Machine-learning estimates, not calculations

Pm-3m LaMg(110) on I-42d MgSiAs2(100) was studied in ML-r2SCAN+rVV10 (remark: this method failed a lab check: work of separation), where its work of separation equals 2.24 J/m².
Pa(110) on top of Cu(111) was studied in ML-r2SCAN+rVV10, where its work of separation equals 3.59 J/m².
rhombohedral Ga2O3(01-12) on top of YAlO3(100) was studied in ML-r2SCAN+rVV10, where its work of separation equals 1.49 J/m².
Within ML-r2SCAN+rVV10, TaN(10-10) (P-6m2) on top of VP(10-10) is found to have a work of separation of 1.37 J/m².
Within ML-r2SCAN+rVV10, B6O(10-11) on top of Cs2S(001) is found to have a work of separation of 1.11 J/m².
Fm-3m Ag(111) on P-3m1 Tm2O2S(0001) was studied in ML-r2SCAN+rVV10 (remark: this method failed a lab check: work of separation), where its work of separation equals 0.91 J/m².
a film of NiAl(110) on LaInO3(010) (orthorhombic perovskite type) was studied in ML-r2SCAN+rVV10 (remark: this method failed a lab check: a work of adhesion's change between two substrates), where its work of separation equals 2.4 J/m².
Within ML-r2SCAN+rVV10, Co2MnSn(111) on top of PdTe2(0001) is found to have a work of separation of 2.59 J/m².
Ti2Se(100) on top of Mo(100) was studied in ML-r2SCAN+rVV10, where its work of separation equals 3.98 J/m².
Within ML-r2SCAN+rVV10, Ga(001) on top of MoSi2(110) is found to have a work of separation of 2.26 J/m².
Within ML-r2SCAN+rVV10, HfGe2(001) on top of VP(10-10) is found to have a work of separation of 2.04 J/m².
I4/mmm Ca4Sb2O(001) on I4/mmm Ba4As2O(001) was studied in ML-r2SCAN+rVV10, where its work of separation equals 0.57 J/m².